Machine-learning estimates for real and hypothetical materials.

crystal  symmetry  system  method  remark  result
Mg2O8Ti3  P63mc  O_{i}  ML-DFT-HSE06  further charges may be stable  transition level above valence band (+1/0) 1.7 eV
amorphous Sr0.75Si0.18Al0.07Ox  -  -  ML-DFT-HSE06  a learned potential made the glass  predicted gap with tail states 4.4 eV
CaCu2Hf3Se13Sn4  I-42m  carriers: holes  ML-HSE06 with spin-orbit coupling where it matters, averaged at 300 K, over all directions  -  mean hole mass in HSE06 0.8 mₑ
crystalline MoTi/a-Al2O3 interface, with 4.5 O/nm² at the interface  -  -  ML-DFT-r2SCAN  a learned potential made the glass  unrelaxed work of separation 2.6 J/m²
MgN4Sn2Sr  P1  V_{N}^{×}, N-rich  ML-DFT-r2SCAN  -  defect formation energy 1.1 eV
Zr3TaCo8  R3m  (11-20) surface  ML-DFT-r2SCAN  -  surface energy 2.5 J/m²
Lu3Si/a-ZrO2 interface  -  -  ML-DFT-r2SCAN  a learned potential made the glass; this method failed a lab check  effective work function 3.6 eV
Al(111) on NbSi2(11−21) (C40 structure)  -  -  ML-r2SCAN+rVV10  this method failed a lab check  work of separation 2.5 J/m²
CaMn16O32  P1  -  ML-r2SCAN+U and HSE06  -  static permittivity 14
In2MgRh  Cmcm  (010) surface  ML-RPBE  -  adsorption energy of O by RPBE -0.4 eV
Ti3Pt on SiGe(001)  -  -  ML-DFT-r2SCAN  -  interface energy 0.2 J/m²
spinel O4Sc2Zn  -  for T = 300 K  ML-DFT-r2SCAN  -  isotopically pure lattice thermal conductivity 15 W/(m K)